Surrogate-model predictions

| Compound | Method | Remark | Ideal work of separation [J m-2] |
|---|---|---|---|
| AgScO2(01-12)/CuCl(110) junction | ML-estimated r2SCAN+rVV10 | - | 0.6 |
| BaS3(100)/AuBr(001) junction | ML-estimated r2SCAN+rVV10 | - | 0.2 |
| Li(110) on Y-ended YB2(11−21) (aluminium diboride structure) | ML-estimated r2SCAN+rVV10 | this method has passed no lab check, and failed one on pairs that react | 1.4 |
| CoSn(10-10)/TaTe2(20-1) junction | ML-estimated r2SCAN+rVV10 | - | 1.1 |
| PdHg(110)/CrB(111) junction | ML-estimated r2SCAN+rVV10 | - | 2.3 |
| Sc2S3(001)/Si(100) junction | ML-estimated r2SCAN+rVV10 | - | 0.9 |
| Pm-3m HoHg(111) on F-43m GaSb(100) | ML-estimated r2SCAN+rVV10 | this method failed a lab check: work of separation | 2.4 |
| ZrN(100)/Ca3PN(100) junction | ML-estimated r2SCAN+rVV10 | this method failed a lab check: work of separation | 1.7 |
| NiSb(10-11)/Ba3In2O6(001) junction | ML-estimated r2SCAN+rVV10 | this method failed a lab check: work of separation | 1.1 |
| Sr(111) on B-ended HfB2(0001) (aluminium diboride structure) | ML-estimated r2SCAN+rVV10 | this method has passed no lab check, and failed one on pairs that react | 3.2 |
| Sr(111) on SrO(001) (rock salt structure) | ML-estimated r2SCAN+rVV10 | this method failed a lab check: a work of adhesion's change between two substrates | 0.6 |
| P41212 TeO2(101) on R-3m B(10-11) | ML-estimated r2SCAN+rVV10 | - | 3 |
| Y2C(0001)/MgPdF6(0001) junction | ML-estimated r2SCAN+rVV10 | this method failed a lab check: work of separation | 7.7 |
| Pb(111) coating on SnO2-terminated BaSnO3(001) | ML-estimated r2SCAN+rVV10 | this method failed a lab check: a work of adhesion's change between two substrates | 1 |
| FePt(001)/Pt2Si(100) junction | ML-estimated r2SCAN+rVV10 | - | 3.9 |
| Pb(001) coating on brookite-structured TiO2(110) | ML-estimated r2SCAN+rVV10 | this method failed a lab check: a work of adhesion's change between two substrates | 0.4 |